Rough figures, taken from calculations and perturbed at random.

Using approximate HSE06 hybrid DFT, we find that the metastable (2+/+) double donor level below the conduction band for the O vacancy next to a Ge dopant on an Y site in cubic yttrium(III) oxide (Ia-3, No. 206) is 3.9 eV.
This section concerns Sr on Hf's site next to interstitial H in HfZrO4 (Pc, an ordered alloy) (remark: the host may rearrange around Sr_Hf–H_i(+1)), whose metastable (+/0) donor level below the conduction band in approximate HSE06 hybrid DFT is 3.94 eV.
The approximate HSE06 hybrid DFT functional places the metastable (-/2-) double acceptor level below the conduction band for H at an interstitial site next to an Y dopant on a Zr site in ordered Hf0.5Zr0.5O2 (Pc, No. 7, chemically ordered alloy) at about 2.90 eV.
With exchange and correlation described by approximate HSE06 hybrid DFT, the metastable (0/-) acceptor level below the conduction band for the O vacancy next to the Ge vacancy in alpha-quartz germanium oxide (P3_121, No. 152) (remark: the host may rearrange around v_Ge–v_O(0); v_Ge–v_O(0) may not be converged; v_Ge–v_O can rearrange into a lower defect) is 1.67 eV.
Our approximate HSE06 hybrid DFT estimate of the metastable (0/-) acceptor level below the conduction band for H at an interstitial site next to an In dopant on a Ga site in gallium monoarsenide is 0.53 eV.
With exchange and correlation described by approximate HSE06 hybrid DFT, the metastable (0/-) acceptor level below the conduction band for Cu at an interstitial site next to a C substitutional in elemental silicon (remark: C_Si–Cu_i(0) is lower with its parts further apart; the host may rearrange around C_Si–Cu_i(-1)) is 0.31 eV.
The approximate HSE06 hybrid DFT metastable (3+/2+) triple donor level below the conduction band for F on N's site next to Si on Ga's site in wurtzite GaN (P63mc) is about 0.59 eV.
Turning to a Si dopant on an Y site next to an Al dopant on an Y site in cubic yttrium(III) oxide, the approximate HSE06 hybrid DFT metastable (0/-) acceptor level below the conduction band amounts to about 1.5 eV.
The metastable (3+/2+) triple donor level below the conduction band obtained with approximate HSE06 hybrid DFT for a Sc dopant on a Si site next to a B dopant on a C site in 4H-carborundum (remark: B_C–Sc_Si(+3) can rearrange into a lower defect; B_C–Sc_Si(+3) has rearranged away from the named sites; B_C–Sc_Si can rearrange into a lower defect) is 2.69 eV.
Method: approximate HSE06 hybrid DFT; property: metastable (3+/2+) triple donor level below the conduction band; structure: the O vacancy next to the O vacancy in cubic indium sesquioxide; value: about 1.13 eV.
If approximate HSE06 hybrid DFT is used for the O vacancy next to a S dopant on an O site in monoclinic gallia, the resulting metastable (4+/3+) transition level below the conduction band is 2.11 eV.
In the approximate HSE06 hybrid DFT description of the Zn vacancy next to a Sn dopant on a Ga site in indium gallium zinc oxide (P2/m, No. 10, chemically ordered alloy), the metastable (0/-) acceptor level below the conduction band is 1.6 eV.
Estimated metastable (-/2-) double acceptor level below the conduction band for F on O's site next to Ga on Zr's site in monoclinic ZrO2 (P21/c) (approximate HSE06 hybrid DFT): about 0.54 eV.
In approximate HSE06 hybrid DFT, the metastable (2+/+) double donor level below the conduction band associated with the As vacancy next to a Se dopant on an As site in gallium monoarsenide (remark: Se_As–v_As can rearrange into a lower defect) is about 0.96 eV.
The approximate HSE06 hybrid DFT prediction for the metastable (2+/+) double donor level below the conduction band of the O vacancy next to a C dopant on an O site in ordered Hf0.5Zr0.5O2 (Pc, No. 7, chemically ordered alloy) is 2.27 eV.
